CsNaMoO4 in F-43m | ML-r²SCAN | optical permittivity ε_opt: 2.43
Pb3ZrTi2O9 in Pmm2, Nb on Zr's site, in the growth that favours it most | ML-r²SCAN with HSE06 band edges (remark: further charges may be stable) | ΔH_f (E_F = E_VBM + E_g/2): 0.10 eV
film of cubic MgSe2(110) on cubic ZnTe(110) | ML-r²SCAN+rVV10 (remark: this method failed a lab check) | work of separation: 0.62 J/m2
TeMnO3 in Pm-3m | ML-r²SCAN, quasi-harmonic to first order | average linear CTE at 300 K (r2SCAN): 14.9 ppm/°C
IrTe2–single-layer MoS2 interface | ML-r²SCAN+rVV10 | rigid work of separation: 0.30 J/m2
(11-23) In2O3 surface in R-3c, from the bulk band edges | ML-r²SCAN+U | ionization energy: 6.99 eV
PtBaO3 in I41 | ML-DD-r²SCANH with spin-orbit coupling | predicted band gap: 3.69 eV
CrB2O6 in Ibam | ML-r²SCAN | electron effective mass m*: 7.1 m_e
Li(110)/NbSi2(0001) | ML-r²SCAN+rVV10 (remark: this method failed a lab check) | work of separation: 2.01 J/m2
CdS/In0.9375Ga0.0625P on InP(001) | ML-HSE06 with spin–orbit coupling (remark: this method failed a lab check) | conduction band offset of In0.9375Ga0.0625P with respect to CdS: 0.19 eV
3C-SiC(110)/ScNi2Ga interface | ML-r²SCAN with HSE06 band edges (remark: this method failed a lab check) | E_c − E_F at the interface: 0.55 eV
Y2Sc2SiAs3 in I213, (312) surface | ML-r²SCAN | workfunction: 3.79 eV
As(01-12)–single-layer WS2 interface | ML-r²SCAN+rVV10 with HSE06 band edges (remark: this method failed a lab check) | E_c − E_F at the interface: 0.65 eV
ordered BeS0.5Se0.5 in P4332 | ML-HSE06 | predicted band gap: 3.80 eV
BiNb2Na3O9 in P21/m | ML-r²SCAN+U | hole effective mass: 4.9 m_e
Ni(100)–single-layer Sb2Te3 interface | ML-r²SCAN+rVV10 with HSE06 band edges (remark: this method failed a lab check) | E_c − E_F at the interface: -0.18 eV